Values estimated by a neural network for materials that may not exist:

According to ML-r²SCAN+rVV10, Fe(110) on HfO2(110) (polar orthorhombic hafnia structure) (remark: this method failed a lab check) has a work of separation W_sep of 2.01 J/m².
At the ML-r²SCAN, quasi-harmonic to first order level, Lu2Co7As9 (lutetium cobalt arsenide) (R-3) shows a direction-averaged linear expansion coefficient αL(300 K) computed with the r2SCAN functional of 11.0 ppm/K.
At the ML-r²SCAN+rVV10 level, BaLaCuSe3 (barium lanthanum copper selenide) (Cmcm) shows a hole mass of 1.26 m_0.
At the ML-r²SCAN level, TiO(SO4) (C2/c) shows a hole mass of 3.6 m_0.
At the ML-r²SCAN+rVV10 level, the (10-11) surface of PbGe5O12 (P-31m) shows a surface formation energy of 1.43 J/m².
At the ML-r²SCAN+rVV10 level, the CaCN2(01-12) [R-3m]/AgLaOS(102) [P4/nmm] interface (remark: this method failed a lab check) shows a work of separation W_sep of 0.83 J/m².
At the ML-HSE06 with spin–orbit coupling level, the AlAs/In0.125Ga0.875As0.75Sb0.25 interface, strained to In0.0625Al0.9375As0.5P0.5 (001) (remark: this method failed a lab check) shows a conduction-band offset (In0.125Ga0.875As0.75Sb0.25 minus AlAs) of -0.02 eV.
According to an ML model of the study of a defect (r²SCAN+rVV10, against HSE06's band edges), interstitial H in Cu2In2Te3S (C2) (remark: further charges may be stable) has a mid-gap defect formation energy in the most favourable chemical-potential limit of 1.71 eV.